Task: estimate the ML-r2SCAN+rVV10 result for Na3(SH)S (space group P21/c).
Answer: estimated energy gap 2.75 eV